Machine-learning estimates, not calculations

compound	theory	remark	work per unit area to separate the interface into two free surfaces [J/m^2]
NdGa₂(0001) deposited on Pb(110)	ML-predicted r²SCAN+rVV10	-	1.76
TiSe₂(0001) deposited on Mg₃Sb₂(0001)	ML-predicted r²SCAN+rVV10	this method failed a lab check: work of separation	0.74
Pnma PbCl2(001) on P42/mnm FeGa3(111)	ML-predicted r²SCAN+rVV10	-	0.72
Pnnm RuSb2(010) on Fm-3m GeTe(110)	ML-predicted r²SCAN+rVV10	-	0.89
IrSi(101) deposited on Cu₂ZnGeSe₄(101)	ML-predicted r²SCAN+rVV10	this method failed a lab check: work of separation	1.38
ScAl₃(111) deposited on Sr₂Nb₅O₉(001)	ML-predicted r²SCAN+rVV10	-	1.38
PrH₂(111) deposited on In(101)	ML-predicted r²SCAN+rVV10	-	1.18
P-6m2 MoC(11-20) on P3121 GeO2(10-11)	ML-predicted r²SCAN+rVV10	this method failed a lab check: work of separation	2.31
P-62m Pt2Ge(10-10) on Im-3m Nb(110)	ML-predicted r²SCAN+rVV10	-	4.58
P21/m TaSe3(001) on Fm-3m Co2FeAl(111)	ML-predicted r²SCAN+rVV10	-	2.4
ThSe(100) deposited on InP(100)	ML-predicted r²SCAN+rVV10	this method failed a lab check: work of separation	1.36
V₂AlC(0001) deposited on cubic CuI(100)	ML-predicted r²SCAN+rVV10	this method failed a lab check: work of separation	2.06